Approximate values from a learned model for possibly hypothetical materials (not calculations).

Q: What does ML-r2SCAN with HSE06 band edges give for the Rb self-interstitial in ordered Rb0.5Li3.5SiO4 in #12 (at the chemical potential limit most favorable to the defect) (remark: further charges may be stable)?
A: The formation energy ΔEf with the Fermi level at the center of the bandgap is 2.97 eV.

Task: estimate the ML-r²SCAN result for LiLaSe2 in #14.
Answer: ε∞ 6.52

Task: estimate the ML-r2SCAN+U result for Mn3Ga2Fe11O18 in #14 (at a temperature of 300 K).
Answer: κL (isotopically pure) 8.2 W m-1 K-1

Q: What does ML-r²SCAN give for amorphous SiO2/HfO2 with a mixed-oxide dipole layer (75% Tc, 25% V) (remark: a learned potential made the glass; this method failed a lab check; the HfO2 is largely crystalline)?
A: The ΔVth is -0.202 V.

Task: estimate the ML-r2SCAN on a learned potential's paths result for Ag migration by the vacancy mechanism in Mg2Ag9Zn in P4/mmm (path: the easiest).
Answer: activation energy for migration 0.53 eV

Task: estimate the ML-r²SCAN result for CuZn2GaS4 in #31.
Answer: bulk modulus B 81 GPa

Task: estimate the ML-r2SCAN+rVV10 result for a neutral O vacancy in TiSiGeO6 in Pnma (O-rich).
Answer: ΔEf 4.70 eV

Q: What does ML-r²SCAN give for MgPd2PtB in P4/mmm?
A: The free-carrier plasma frequency is 4.58 eV.

Q: What does ML-r²SCAN give for amorphous As70Sc30 oxide (remark: a learned potential made the glass)?
A: The predicted electronic gap counting tail states is 3.55 eV.

Q: What does ML-r2SCAN+rVV10 give for a Li(100)/Sc2S3(001) stack (remark: this method failed a lab check)?
A: The work of separation is 1.30 J/m2.

Task: estimate the ML-r²SCAN result for YSc3Mo4N12 in #1 (remark: without LO-TO splitting).
Answer: top zone-centre optical mode 920 1/cm

Task: estimate the ML-r2SCAN+rVV10 result for a (01-14)-oriented Cd3Te2S surface in #156.
Answer: γ_surf 0.38 J/m2

Q: What does ML-r²SCAN give for ScPtZn4 in P6/mmm?
A: The bulk modulus B is 117 GPa.

Q: What does ML-r2SCAN with HSE06 band edges give for S on the Zn site in Zn3BeS4 in #121 (remark: further charges may be stable)?
A: The (+1/0) donor level above the valence band is 0.83 eV.

Task: estimate the ML-r2SCAN with hybrid band edges result for the a-Ti0.7Hf0.3O1.71N0.19–MoS2 monolayer interface (remark: a learned potential made the glass; this method failed a lab check).
Answer: conduction-edge offset (Ti0.7Hf0.3O1.71N0.19 minus MoS2) 0.71 eV

Task: estimate the ML-r2SCAN+rVV10 result for a Ta2Ni(211)/PdCoO2(01-12) stack (remark: this method failed a lab check).
Answer: work of separation 3.97 J/m2